Be1 Mg2 O4 Sr1 (I-42m, no. 121) by ML-DD-r²SCANH with spin-orbit coupling → excess of the smallest direct bandgap over the fundamental bandgap at the DD-r2SCANH level 0.052 eV
Au1 Co2 La3 Mg3 (P-62m, no. 189) by ML-r2SCAN → largest spin magnetic moment in an atom-centered sphere 1.60 Bohr magnetons
K1 Mg3 Mn3 O10 P1 (P1, no. 1) by ML-r²SCAN+U shifted to the HSE06 gap → n(0) 1.71
Ga1 Mg1 O1 (P-62m, no. 189) by ML-r2SCAN → theoretical density 4.52 g/cm3
Al7 Ge1 O8 Rh1 (F-43m, no. 216) by ML-r2SCAN → max. shear d coefficient 5.5 pC/N
Cu2 Na1 Sb1 Te4 (I-42m, no. 121) by ML-r²SCAN+rVV10 shifted to the HSE06 gap → birefringence at 589 nm 0.40
Li2 Rb1 Sb1 (Pmmn, no. 59) by ML-r²SCAN+rVV10 → cohesion energy 2.37 eV per atom
Fe3 O14 Sb1 Si2 Sr3 (I-4, no. 82) by ML-r²SCAN+U shifted to the HSE06 gap → refractive index at 589 nm (E ⊥ c) 1.83
Ag4 Pb1 Te5 (I4/m, no. 87), neutral silver-site vacancy (V_Ag) by ML-r²SCAN+rVV10 → change in total cell magnetization due to one vacancy 0.000 Bohr magnetons
SrSc2Pt3 (P4/mmm) by ML-r2SCAN → theoretical density 10.7 g/cm3
B4 Ni2 Ta1 (Immm, no. 71) by ML-r2SCAN → highest lattice vibrational frequency 890 cm-1
HfGaCuIr2Rh2W (P4/nmm) by ML-r2SCAN → spectral reflectance R(λ) at 650 nm 53.8 %
Cu4 Sc1 Ti1 (F-43m, no. 216) by ML-r2SCAN → theoretical density 6.95 g/cm3
AgUBr6 (R-3) by ML-r²SCAN+U → valence-band separation E_v1 − E_v2 within the VBM spin channel 0.008 eV
V1 Zn2 (Immm, no. 71) by ML-r2SCAN → real permittivity ε′ at 633 nm 8.6
Cs1 Ho1 Te2 (R-3m, no. 166) by ML-r²SCAN+rVV10 → formation energy per atom including spin-orbit coupling -1.65 eV per atom